Machine-learning estimates for known or invented materials (not calculations).

film of orthorhombic AlGaN₂(100) [wurtzite (11-20)] on orthorhombic BaPdS₂(010) | ML-r2SCAN+rVV10 with HSE06 band edges | valence band step from BaPdS₂ to AlGaN₂: -0.85 eV
P63mc CdS(11-20) on Imma Ca3GeO(110) | ML-r2SCAN+rVV10 with HSE06 band edges | valence band step from Ca₃GeO to CdS: -2.37 eV
film of tetragonal Sr₄P₂O(101) on orthorhombic Au₂O₃(010) | ML-r2SCAN+rVV10 with HSE06 band edges | valence band step from Au₂O₃ to Sr₄P₂O: 0.86 eV
film of hexagonal CdSe(0001)A on cubic BaSnO₃(100), lattice match 2 | ML-r2SCAN+rVV10 with HSE06 band edges | valence band step from BaSnO₃ to CdSe: 1.67 eV
Ima2 Ba2In2O5(100) on F-43m ZnSe(100) | ML-r2SCAN+rVV10 with HSE06 band edges | valence band step from ZnSe to Ba₂In₂O₅: 0.14 eV
film of cubic NaF(100) on trigonal SnSe₂(0001) | ML-r2SCAN+rVV10 with HSE06 band edges | valence band step from SnSe₂ to NaF: -2.10 eV
Cmc21 Bi2GeO5(100) on I4/mmm Sr4As2O(001) | ML-r2SCAN+rVV10 with HSE06 band edges | valence band step from Sr₄As₂O to Bi₂GeO₅: -2.52 eV
Fm-3m Cs2PbCl6(111) on R-3c Cr2O3(01-12) | ML-r2SCAN+rVV10 with HSE06 band edges | valence band step from Cr₂O₃ to Cs₂PbCl₆: -0.69 eV
film of tetragonal HfGeO₄(001) on tetragonal CuInSe₂(110) | ML-r2SCAN+rVV10 with HSE06 band edges | valence band step from CuInSe₂ to HfGeO₄: -3.51 eV
Pnma MoO3(100) on P4/n SrBr2(001) | ML-r2SCAN+rVV10 with HSE06 band edges | valence band step from SrBr₂ to MoO₃: -2.21 eV
film of tetragonal Sr₃Ti₂O₇(001) on orthorhombic CaNb₂O₄(100), lattice match 2 | ML-r2SCAN+rVV10 with HSE06 band edges | valence band step from CaNb₂O₄ to Sr₃Ti₂O₇: -2.74 eV
film of orthorhombic LiC(011) on tetragonal CuAlS₂(110) | ML-r2SCAN+rVV10 with HSE06 band edges | valence band step from CuAlS₂ to LiC: -2.15 eV